At the ML-r2SCAN+rVV10 with HSE06 band edges level, a fluorine atom occupying a tellurium lattice site (FTe) in LaTe₃Y (space group Cmcm) (remark: further charges may be stable) shows a (+/0) donor level above the valence band of 0.48 eV.
At the ML-DFT (r2SCAN) level, AgNiY₃ (space group P2₁/m) shows a G-modulus of 17.5 GPa.